Machine-learning estimates, not calculations

formula	functional	remark	ideal work of separation (W_sep) [J/m^2]
MgCu2(100) (Fd-3m) on top of CaSO4(010) (Cmcm)	ML-predicted r2SCAN+rVV10	this method failed a lab check: work of separation	0.7
Nb4AlC3(0001) (P63/mmc) on top of NbIr3(100) (Pm-3m)	ML-predicted r2SCAN+rVV10	-	6.3
VB2(10-11) (P6/mmm) on top of Si(111) (Fd-3m)	ML-predicted r2SCAN+rVV10	this method failed a lab check: work of separation	2.4
P42/nmc HfO2(001) on P63mc AlN(10-10)	ML-predicted r2SCAN+rVV10	-	2.3
YCo5(10-10) (P6/mmm) on top of BaF2(111) (Fm-3m)	ML-predicted r2SCAN+rVV10	this method failed a lab check: work of separation	0.8
Cr5B3(101) (I4/mcm) on top of KH(110) (Fm-3m)	ML-predicted r2SCAN+rVV10	this method failed a lab check: work of separation	1.3
CaMg2As2(0001) (P-3m1) on top of RbSmSe2(0001) (R-3m)	ML-predicted r2SCAN+rVV10	-	0.3
FePd(101) (P4/mmm) on top of YSi(010) (Cmcm)	ML-predicted r2SCAN+rVV10	-	2.6
Nb5Te4(110) (I4/m) on top of HfMo2(110) (Fd-3m)	ML-predicted r2SCAN+rVV10	-	2.4
TiAlN2(110) (P4/mmm) [rock salt (100)] on top of LaCd(110) (Pm-3m)	ML-predicted r2SCAN+rVV10	-	1.4
Fe3Si(100) (Fm-3m) on top of Mg(0001) (P63/mmc)	ML-predicted r2SCAN+rVV10	-	2.3
Im-3m Ta(110) on F-43m CdTe(110)	ML-predicted r2SCAN+rVV10	this method failed a lab check: work of separation	1.9
Cu(110) (Fm-3m) on top of HoN(100) (Fm-3m)	ML-predicted r2SCAN+rVV10	this method failed a lab check: work of separation	1.8
Bi4O7(010) (P-1) on top of KTbS2(0001) (R-3m)	ML-predicted r2SCAN+rVV10	-	1
Mg2Sn(111) (Fm-3m) on top of BaNiO3(10-10) (P63/mmc)	ML-predicted r2SCAN+rVV10	-	1.5
Th(111) (Fm-3m) on top of SnF3(111) (Fm-3m)	ML-predicted r2SCAN+rVV10	this method failed a lab check: work of separation	2
Fm-3m DyH2(110) on P21/c ZrO2(111)	ML-predicted r2SCAN+rVV10	this method failed a lab check: work of separation	1.3
Pt2Si3(10-10) (P63/mmc) on top of InGaP2(100) (P-4m2) [zincblende (110)]	ML-predicted r2SCAN+rVV10	this method failed a lab check: work of separation	1.4
Pm-3m Ti3InN(100) on Pnnm In4Se3(010)	ML-predicted r2SCAN+rVV10	this method failed a lab check: work of separation	1.2
AuSn(0001) (P63/mmc) on top of ThRh3(111) (Pm-3m)	ML-predicted r2SCAN+rVV10	-	2.7
WC(10-10) (P-6m2) on top of CdSnAs2(110) (I-42d)	ML-predicted r2SCAN+rVV10	this method failed a lab check: work of separation	1.7
Ti3AlC2(0001) (P63/mmc) on top of HoHg(111) (Pm-3m)	ML-predicted r2SCAN+rVV10	-	3.1
R-3c LaAlO3(10-14) on Pbcn Rh2O3(001)	ML-predicted r2SCAN+rVV10	-	2.3
CaTi2O4(001) (Cmcm) on top of Zr2Si(001) (I4/mcm)	ML-predicted r2SCAN+rVV10	-	2.5